Rough figures, taken from calculations and perturbed at random.

Going by approximate DFT (r2SCAN), the segregation energy from bulk GaN for a substitutional Si impurity (Al or Ga site) at the AlN/GaN(0001) interface (0.71×10¹⁴ cm⁻²) should be about 0.3 eV.
The approximate hybrid DFT (HSE06) metastable E_CBM - E(+7/+6) for carbon on the oxygen site complexed with niobium on the hafnium site (CO–NbHf) in monoclinic HfO2 (remark: C_O–Nb_Hf(+7) may not be converged) is 2.98 eV.
System: indium on the hafnium site complexed with tin on the hafnium site (InHf–SnHf) in baddeleyite-type HfO2; functional: approximate DFT (r2SCAN); relative energy of the most stable configuration found at 4.54 Å separation (q = -1, closest pair set to zero): about -0.1 eV.
Going by approximate hybrid DFT (HSE06), the migration barrier E_m in the [0 0 1] direction for Ni migration by the interstitial mechanism in Si2N2O (Cmc21, orthorhombic, charge 0) should be 0.3 eV.
According to approximate DFT (r2SCAN), the E_seg at the most stable site for Fe in W at 600 K equals about -1.33 eV.
In this work, the E_bind (positive if bound) for neutral defects for a bismuth substitutional complexed with a germanium substitutional (BiSi–GeSi) in diamond cubic Si (Fd-3m, no. 227) at the approximate hybrid DFT (HSE06) level is 0.2 eV.
For nitrogen on the oxygen site complexed with phosphorus on the silicon site (NO–PSi) in hafnon (HfSiO4), approximate hybrid DFT (HSE06) gives the E(+2/+1) - E_VBM as 1.51 eV.
Within approximate r2SCAN (VASP, unrelaxed), the E_seg relative to the bulk for silicon contacted by amorphous Ti0.50Si0.50 (wide sample 9) with the Si atom at site 2 of plane 1 (first neighbours: 1 Ti, 4 Si) replaced by Sb comes to -0.57 eV.
